Estimates, from a fitted model

Table. ML-estimated linear thermal expansion coefficient [10⁻⁶/K].
GeC = 3.4
ScTi = 9.3
Dy2Zr2O7 = 8.7
Nd0.55Y0.45 = 12.2
CsK2I2Cl9 = 44.8
Rb7Ti6Fe5O23 = 11.9
MgSeS4 (P2/c) = 17.9
Co6Zn = 12.4
RbLu(WO4)2 = 9.9
BiCr0.22Co0.78O3 = 10.8
Nb0.03V0.97N0.98 = 8.6
SrMoS3 = 12.2
Sn3ZnO = 15.6
Al4Pd5 = 12.9
Zr9Si7Ge4 = 9.2
Rb2Ba(SeO4)2 = 27.3
BaAl2GeS6 = 10.9
Sr3V1.92Ni0.08O6 = 12.6
Ti3Si0.64Ge0.36C2 = 9.3
CsTi2BiO6 = 8.8
Ca5Bi2O10 = 11.0
RhO3H3 = 15.4
V8S = 8.9
Ti6IrSiC4 = 9.2